MgTaSbO6 (space group P-1), at 300 K | ML-DFT (r2SCAN) | median lifetime (heat carriers) 13.7 ps
SrYMo3O8 (space group Cmcm), at 300 K | ML-r²SCAN+U | median lifetime (heat carriers) 7.6 ps
PaLi₇O₆ (space group R3, #146), 300 K | ML-DFT (r2SCAN) | median lifetime (heat carriers) 9.5 ps
Na2CdSiO4 (space group I-42m), at 300 K | ML-DFT (r2SCAN) | median lifetime (heat carriers) 9.1 ps
Tl₂SnI₆O₁₈ (space group P2₁, #4), 300 K | ML-DFT (r2SCAN) | median lifetime (heat carriers) 7.2 ps
Ta₂RuO₇F (space group Cmmm, #65), 300 K | ML-DFT (r2SCAN) | median lifetime (heat carriers) 6.9 ps
MgSr₂As₂ (space group Cmc2₁, #36), 300 K | ML-r²SCAN+rVV10 | median lifetime (heat carriers) 12.3 ps
YTaIr2Sb2 (space group Pmn21), at 300 K | ML-DFT (r2SCAN) | median lifetime (heat carriers) 22.9 ps
ScGa3N4 (space group P3m1), at 300 K | ML-DFT (r2SCAN) | median lifetime (heat carriers) 33.5 ps
U₃MnK₂O₁₁ (space group R3̄c, #167), 300 K | ML-r²SCAN+U | median lifetime (heat carriers) 5.9 ps
ZnBaSrSi₂O₇ (space group P2₁, #4), 300 K | ML-DFT (r2SCAN) | median lifetime (heat carriers) 11.6 ps
Ti4O5N2 (space group I4cm), at 300 K | ML-DFT (r2SCAN) | median lifetime (heat carriers) 10.6 ps